Calculated results with some random noise added

At the approximate HSE06 level, an O–H defect pair (Oᵢ–Hᵢ) in β-Ga₂O₃ shows a (2+/+) double donor level above the valence band of 1.01 eV.

According to approximate HSE06, a Si–Hf defect pair (SiAl–HfAl) in α-Al₂O₃ [R3̄c, No. 167] (remark: Hf_Al–Si_Al(-4) can rearrange into a lower defect; some electrons of Hf_Al–Si_Al(-4) may be the host's own; some electrons of Si_Al(-3) may be the host's own) has an Eb for Hf_{Al}′ + Si_{Al}′′′ ⇌ (Hf_{Al}-Si_{Al})′′′′ (positive = bound) of 2.05 eV.

At the approximate HSE06 level, a F–vacancy defect pair (Fᵢ–V_{Ge}) in diamond-cubic Ge shows an Eb for V_{Ge}′′ + Fᵢ′ ⇌ (V_{Ge}-Fᵢ)′′′ (positive = bound) of 0.79 eV.

According to approximate HSE06, a Ti–Al defect pair (TiHf–AlZr) in HfZrO₄ [Pc, No. 7] (ordered arrangement of the alloy atoms) (remark: the host may rearrange around Al_Zr–Ti_Hf(+2); the host may rearrange around Al_Zr(+1); the host may rearrange around Ti_Hf(+2)) has an Eb for Fermi level at the host's own trapped hole's level (positive = bound) of -0.15 eV.

According to approximate HSE06, a F–Si defect pair (Fᵢ–Si_{Ga}) in wurtzite GaN [P6₃mc, No. 186] (remark: Si_Ga–F_i(+2) can rearrange into a lower defect) has a (2+/0) transition level above the valence band of 0.35 eV.

According to approximate HSE06, a N–S defect pair (Nᵢ–S_{O}) in m-HfO₂ (remark: S_O–N_i(-1) can rearrange into a lower defect; S_O–N_i can rearrange into a lower defect; N_i can rearrange into a lower defect; a level of S_O–N_i may be missing) has an Eb for S_{O}× + Nᵢ′ ⇌ (S_{O}-Nᵢ)′ (positive = bound) of 0.18 eV.

At the approximate HSE06 level, migration of the Ga_{Al}–V_{Al} pair in wurtzite AlN [P6₃mc, No. 186] (-3 charge state) shows a migration barrier within the (0 0 1) plane of 2.33 eV.

At the approximate HSE06 level, Pt diffusing interstitially in rhombohedral LiTaO₃ [R3c, No. 161] (neutral) shows a migration energy along [2 1 1] of 0.45 eV.

According to approximate HSE06, a P–F defect pair (PSi–FC) in 4H-SiC has a (2+/+) double donor level below the conduction band of 0.84 eV.

At the approximate HSE06 level, F on O's site next to Ge on Zr's site in monoclinic ZrO2 [P21/c] shows an Eb for neutral defects (positive = bound) of 1.09 eV.

At the approximate HSE06 level, Ge on Si's site next to Mg on Si's site in alpha-quartz SiO2 [P3221] shows an Eb for Ge_{Si}× + Mg_{Si}′ ⇌ (Ge_{Si}-Mg_{Si})′ (positive = bound) of 0.11 eV.

At the approximate HSE06 level, a Te–Mg defect pair (TeP–MgGa) in cubic GaP shows an Eb for Mg_{Ga}′ + Te_{P}• ⇌ (Mg_{Ga}-Te_{P})× (positive = bound) of 0.24 eV.

At the approximate r²SCAN level, Cr migration by the vacancy mechanism in NiSi [Pnma] (orthorhombic, on Ni's site, paired with a vacancy of Ni) shows a migration energy along [0 1 0] of 2.26 eV.

According to approximate HSE06, a Si–S defect pair (SiIn–SP) in zinc-blende InP [F4̄3m, No. 216] (remark: at or just beyond a band edge in HSE06) has a (+/0) donor level above the valence band of 1.63 eV.

According to approximate HSE06, a vacancy–C defect pair (VGa–CAs) in zinc-blende GaAs [F4̄3m, No. 216] (remark: C_As–v_Ga can rearrange into a lower defect) has a (2-/3-) triple acceptor level above the valence band of 0.69 eV.

According to approximate HSE06, substitutional C on the N site (CN) in c-BN has a (+/0) donor level above the valence band of 0.44 eV.

At the approximate HSE06 level, a S–Mg defect pair (SC–MgC) in C [Fd3̄m, No. 227] shows a (2+/+) double donor level above the valence band of 0.62 eV.

According to approximate r²SCAN, Re migration by the vacancy mechanism in NiSi2 [Fm-3m] (fluorite-type, on Ni's site, paired with a vacancy of Ni) (remark: The final single points moved r2SCAN's barrier by +0.30 eV, so it depends on the k-points, or on which electronic state a run finds; In r2SCAN the search met a form with two or more host atoms on other elements' sites, 2.6 eV under the path's top; The r2SCAN search in 96 sites also met a path whose top is at only about 2.8 eV) has an Em (3D) of 4.65 eV.

According to approximate HSE06, a H–N defect pair (Hᵢ–N_{O}) in cubic Y₂O₃ has a (4+/3+) transition level above the valence band of 1.05 eV.

According to approximate HSE06, Bi on Si's site next to interstitial F in diamond cubic Si [Fd-3m] has an Eb for Bi_{Si}• + Fᵢ• ⇌ (Bi_{Si}-Fᵢ)•• (positive = bound) of -0.13 eV.

At the approximate HSE06 level, a vacancy–Mg defect pair (VIn–MgIn) in bixbyite In₂O₃ shows a (0/-) acceptor level above the valence band of 1.11 eV.